Formula; Space group; Case; Theory; Remark; Result
MgV2O6 (magnesium vanadium oxide); C2/m; substitutional tellurium impurity at the oxygen site (Te(O)); ML-r2SCAN with HSE06 band edges; further charges may be stable; (+/0) charge transition level above the VBM 2.77 eV
AgAl3As2Te2; P-4m2; Pd on Ag's site, in the growth that favours it most; ML-r2SCAN+rVV10 with HSE06 band edges; further charges may be stable; formation energy ΔEf with the Fermi level at the center of the bandgap 0.77 eV